Learned estimates of DFT results for known or invented materials:

With ML-r²SCAN, we obtain for a Pt<sub>3</sub>Nb/a-SiO<sub>2</sub> stack (remark: a learned potential made the glass) an unrelaxed W<sub>sep</sub> of 0.66 J/m^2.
With ML-r²SCAN, we obtain for largely disordered IrCr on amorphous Al2O3 with 4.5 O/nm² between them (remark: a learned potential made the glass) an unrelaxed W<sub>sep</sub> of 2.02 J/m^2.